Please note that all values here are machine-learned estimates of the indicated method's results, not actual calculations or measurements. Some random noise has been added.

Density functional theory with ML-predicted r2SCAN puts the segregation energy (final minus initial energy as the dopant leaves the semiconductor interior for the best interface site) for an extra Ta atom between lattice sites at the buried interface of IrGe-covered Ge(110) (remark: an idealized interface) at about -3.4 eV.
For the work of separation (relaxed separated slabs minus the joined interface, per unit area, with the impurity on its preferred side) for In(101)/ZnO(11-20) (wurtzite structure) with H at a dose of 1.2e15 cm^-2 between film and substrate (remark: this method failed a lab check: a work of adhesion's change between two substrates), the ML-predicted r2SCAN+rVV10 value is about 0.7 J/m2.
With ML-predicted HSE06, the binding energy (drop in energy from two distant neutral defects to one neutral pair) for the nearest-neighbour pair of P at a site normally held by O and one Fe atom in place of a host Ti atom in rutile TiO2 is 3.14 eV.
Based on ML-predicted HSE06, the pair binding energy for the Ni-on-Al substitution directly beside the Pd_i defect in Al2O3 (R-3c) (remark: all defects neutral) is estimated at 1.8 eV.
With ML-predicted HSE06, the attachment energy (one extra neutral interstitial joining a neutral cluster, positive if bound) for a vacancy with four Bi on neighbouring lattice sites in Ge (Fd-3m) after capturing H at an interstitial site is 0.43 eV.
Modelling the H interstitial at the buried interface of Zr5Ge3-covered Si(110) (remark: an idealized interface) with ML-predicted r2SCAN, one finds that the interfacial segregation energy is -1.5 eV.
Q: What is the ML-predicted r2SCAN segregation energy (minimum dopant energy over interface sites minus its energy within the semiconductor) for one Hf atom in an interstitial position at the Sc3In/Si(110) interface (remark: an idealized interface)? A: -1.99 eV.
Checked the ML-predicted r2SCAN interface segregation energy (referenced to the dopant inside the semiconductor, negative if the best interface site attracts it) for YGa6 on SiGe(110) with the Co_i defect at the interface (remark: an idealized interface) and got -1.75 eV.
Within ML-predicted r2SCAN+rVV10, the relaxed separation energy per unit area for the Pd(111)/BaO(001) (rock salt structure) interface after the addition of C impurities at 1.2e15 cm⁻² (remark: this method failed a lab check: a work of adhesion's change between two substrates) comes to 1.9 J/m².
Q: What is the ML-predicted r2SCAN best-site segregation energy (interface minus semiconductor interior) for the Bi/SiGe(001) heterointerface hosting the C interstitial (remark: an idealized interface)? A: about -0.9 eV.
For AlF3(10-10) (rhombohedral trifluoride structure) coated with Rh(001), with 0.94 ML of Cl at the boundary (remark: this method failed a lab check: a work of adhesion's change between two substrates), ML-predicted r2SCAN+rVV10 gives the relaxed work of adhesion as 0.28 J/m².
Going by ML-predicted HSE06, the total binding energy (neutral cluster relative to all its separate neutral parts, positive if bound) for a dopant-vacancy complex of composition Al3GeV in silicon should be about 4.12 eV.
